Machine-learning estimates (not first-principles results):

Calculations on Ba2Hf2Ag4S7O [I222] with ML-r2SCAN and r2SCAN+rVV10 yield an ionic permittivity of 7.4. With ML-DFT-r2SCAN, we obtain for WY3 [Pmmn] an RMS Fermi velocity of 2.57 ×10⁵ m/s. With ML-DFT-r2SCAN, we obtain for BiNi2H [P4/mmm] a minimum plasma frequency of 4.80 eV. Calculations on a neutral vacancy on the chromium sublattice (V(Cr)) in Rh2CrSn [Fm-3m] (Cr-rich conditions) with ML-DFT-r2SCAN yield a net moment change of 2.61 μB.